# Machine-learning estimates for materials that may not exist

At the ML-r²SCAN level, rhombohedral AgAl3Ti2 [R-3m] shows a figure of merit ρλ along the optimal transport axis of 14.8 ×10⁻¹⁶ Ω m².

At the ML-r²SCAN level, Ba3Sn8Bi [P3m1] shows a figure of merit ρλ along the optimal transport axis of 26.8 ×10⁻¹⁶ Ω m².

According to ML-r²SCAN, trigonal CuLa5Pr3Zn13 [P3m1] has a figure of merit ρλ along the optimal transport axis of 22.6 ×10⁻¹⁶ Ω m².

At the ML-r²SCAN+rVV10 level, orthorhombic Cu4Pd33Se12V2 [Amm2] shows a figure of merit ρλ along the optimal transport axis of 22.3 ×10⁻¹⁶ Ω m².

According to ML-r²SCAN, orthorhombic CoMg2Y [Cmcm] has a figure of merit ρλ along the optimal transport axis of 19.6 ×10⁻¹⁶ Ω m².

At the ML-r²SCAN level, monoclinic HfMn12 [C2] shows a figure of merit ρλ along the optimal transport axis of 36.3 ×10⁻¹⁶ Ω m².

At the ML-r²SCAN+rVV10 level, Ba6Bi3O2 [Pbcm] shows a figure of merit ρλ along the optimal transport axis of 48.3 ×10⁻¹⁶ Ω m².

According to ML-r²SCAN, LaPt4CuGa2 [P-31m] has a figure of merit ρλ along the optimal transport axis of 12.6 ×10⁻¹⁶ Ω m².

At the ML-r²SCAN level, LaPt4Ag2 [I4/mmm] shows a figure of merit ρλ along the optimal transport axis of 14.0 ×10⁻¹⁶ Ω m².

At the ML-r²SCAN level, orthorhombic Bi3In3Si4Sn4 [Pmmm] shows a figure of merit ρλ along the optimal transport axis of 11.9 ×10⁻¹⁶ Ω m².

According to ML-r²SCAN, monoclinic Al3N6NiPdTi3 [C2/m] has a figure of merit ρλ along the optimal transport axis of 17.9 ×10⁻¹⁶ Ω m².

According to ML-r²SCAN, tetragonal CaHfPt2Ti [I-4m2] has a figure of merit ρλ along the optimal transport axis of 17.1 ×10⁻¹⁶ Ω m².